Estimates, from a fitted model

Columns: ML-estimated bandgap [eV]; ML-estimated melting point [kelvins]; ML-estimated ΔH_f [eV/atom]
RbDyZnSe3 | 2.5, 1451, -1.60
ScNd$_{3}$Sb$_{4}$O$_{16}$ | 3.9, 1910, -2.65
Zn$_{0.02}$Mn$_{0.98}$Ga$_{2}$Se$_{4}$ | 2.5, 1281, -0.79
LiLa$_{0.5}$Sm$_{0.5}$SiS$_{4}$ | 3.3, 1371, -1.63
InGeSbTe | 0.31, 820, -0.18
Ba2(AsO3)Br | 3.8, 1381, -2.55
Cu1.7Ag1.3PS4 | 2.4, 1032, -0.35
Mg$_{2}$Al$_{9.2}$Ni$_{0.8}$O$_{17}$ (Fd$\bar{3}$m, no. 227) | 5.5, 2209, -3.33
Sc$_{3}$Eu$_{3}$SiO$_{11}$ | 3.4, 2187, -3.67
B4ErGa3O12 | 6.1, 1524, -2.71
K$_{2}$ZnSi$_{2}$Se$_{6}$ | 2.9, 966, -0.97
FeMoS$_{3}$O$_{9}$ | 2.2, 704, -1.47
KSi$_{2}$As$_{3}$ | 1.3, 1083, -0.36
Ti$_{2}$Cs$_{3}$AsS$_{11}$ | 1.8, 890, -1.05
BaAg$_{2}$S$_{3}$Cu$_{2}$ | 1.5, 1208, -0.74
B$_{0.9}$C$_{0.1}$ | 1.6, 2389, -0.08